Surrogate-model predictions

| Compound | Functional | Remark | Result |
|---|---|---|---|
| Li$_3$Sb(100) [Fm-3m]/BaAgP(10-10) [P6$_3$/mmc] | surrogate r²SCAN+rVV10 | - | interface separation energy 0.8 J m⁻² |
| Pm-3m VIr3(100) on Pnma CaSnO3(001) | surrogate r²SCAN+rVV10 | this method failed a lab check: work of separation | interface separation energy 3.38 J m⁻² |
| AlTi$_4$N$_3$(0001) [P6$_3$/mmc]/RbSmSe$_2$(10-14) [R-3m] | surrogate r²SCAN+rVV10 | this method failed a lab check: work of separation | interface separation energy 1.78 J m⁻² |
| Pd(111) [Fm-3m]/MnPt(110) [P4/mmm] | surrogate r²SCAN+rVV10 | - | interface separation energy 4.06 J m⁻² |
| ZrSiSe(001) [P4/nmm]/Tl(10-11) [P6$_3$/mmc] | surrogate r²SCAN+rVV10 | - | interface separation energy 0.56 J m⁻² |
| NbN(100) [Fm-3m]/TaO$_2$(100) [P4$_2$/mnm] | surrogate r²SCAN+rVV10 | - | interface separation energy 1.32 J m⁻² |
| Co(10-10) [P6$_3$/mmc]/MgAg(110) [Pm-3m] | surrogate r²SCAN+rVV10 | - | interface separation energy 2.77 J m⁻² |
| P-6m2 LiPd(0001) on I4/mmm Na4OI2(001) | surrogate r²SCAN+rVV10 | this method failed a lab check: work of separation | interface separation energy 0.47 J m⁻² |
| Ni$_3$Sn$_4$(001) [C2/m]/NiSb(10-11) [P6$_3$/mmc] | surrogate r²SCAN+rVV10 | - | interface separation energy 2.96 J m⁻² |
| Bi(0001) [R-3m]/MnAl(001) [P4/mmm] | surrogate r²SCAN+rVV10 | - | interface separation energy 1.47 J m⁻² |
| P63/mmc Ti2GaN(0001) on P3121 AlAsO4(0001) | surrogate r²SCAN+rVV10 | this method failed a lab check: work of separation | interface separation energy 4.77 J m⁻² |
| SrHfO$_3$(010) [Pnma]/SrHCl(001) [P4/nmm] | surrogate r²SCAN+rVV10 | - | interface separation energy 0.74 J m⁻² |
| Ca(001) on WSi2(101) (molybdenum disilicide structure) | surrogate r²SCAN+rVV10 | this method has passed no lab check, and failed one on pairs that react | work of interfacial separation per unit area 2.32 J m⁻² |
| NdScO$_3$(001) [Pnma]/Ba$_3$As$_2$O$_8$(01-12) [R-3m] | surrogate r²SCAN+rVV10 | - | interface separation energy 1.38 J m⁻² |
| TcP$_3$(100) [Pnma]/Zn$_2$SnO$_4$(101) [Imma] [spinel (111)] | surrogate r²SCAN+rVV10 | - | interface separation energy 0.99 J m⁻² |
| HfO$_2$(010) [Pbca]/InTaO$_4$(110) [P2/c] | surrogate r²SCAN+rVV10 | - | interface separation energy 1.84 J m⁻² |
| Zr$_3$Al$_3$C$_5$(0001) [P6$_3$/mmc]/NiSi(001) [Pnma] | surrogate r²SCAN+rVV10 | - | interface separation energy 2.6 J m⁻² |
| ScNi$_2$(100) [Fd-3m]/BAsO$_4$(100) [I-4] | surrogate r²SCAN+rVV10 | this method failed a lab check: work of separation | interface separation energy 2.49 J m⁻² |
| LaAlO$_3$(11-20) [R-3c]/CsAuCl$_3$(112) [I4/mmm] | surrogate r²SCAN+rVV10 | - | interface separation energy 0.75 J m⁻² |
| IrO$_2$(100) [P4$_2$/mnm]/PdS(110) [P4$_2$/m] | surrogate r²SCAN+rVV10 | this method failed a lab check: work of separation | interface separation energy 1.65 J m⁻² |
| Al(111) [Fm-3m]/Pr$_2$O$_2$Se(0001) [P-3m1] | surrogate r²SCAN+rVV10 | this method failed a lab check: work of separation | interface separation energy 1.16 J m⁻² |
| FeNi(001) [P4/mmm]/GeAsSe(001) [Pnna] | surrogate r²SCAN+rVV10 | this method failed a lab check: work of separation | interface separation energy 1.64 J m⁻² |
| SrP(10-10) [P-62m]/CaUO$_4$(01-12) [R-3m] | surrogate r²SCAN+rVV10 | - | interface separation energy 1.56 J m⁻² |
| TaB$_2$(10-12) [P6/mmm]/BaHCl(001) [P4/nmm] | surrogate r²SCAN+rVV10 | this method failed a lab check: work of separation | interface separation energy 0.74 J m⁻² |
| CoAl(110) [Pm-3m]/Ti$_5$Si$_4$(001) [P4$_1$2$_1$2] | surrogate r²SCAN+rVV10 | - | interface separation energy 3.33 J m⁻² |
| R-3c Zr3O(0001) on P4/mmm MnGa(001) | surrogate r²SCAN+rVV10 | - | interface separation energy 3.82 J m⁻² |
| Pm-3m YZn(110) on I4/mcm CuAl2(110) | surrogate r²SCAN+rVV10 | - | interface separation energy 2.47 J m⁻² |
| Fm-3m Al(110) on Fd-3m ZnGa2O4(100) | surrogate r²SCAN+rVV10 | this method failed a lab check: work of separation | interface separation energy 2.39 J m⁻² |
| MgGeAs$_2$(110) [I-42d]/MgSiAs$_2$(110) [I-42d] | surrogate r²SCAN+rVV10 | - | interface separation energy 1.51 J m⁻² |
| Pm(0001) [P6$_3$/mmc]/Cs$_2$GeF$_6$(111) [Fm-3m] | surrogate r²SCAN+rVV10 | this method failed a lab check: work of separation | interface separation energy 0.67 J m⁻² |
| ScPt$_3$(111) [Pm-3m]/Ti$_2$O$_3$(01-12) [R-3c] | surrogate r²SCAN+rVV10 | - | interface separation energy 2.75 J m⁻² |
| rock salt-type NbN(001)/V(110) interface | surrogate r²SCAN+rVV10 | this method has passed no lab check, and failed one on pairs that react | work of interfacial separation per unit area 3.7 J m⁻² |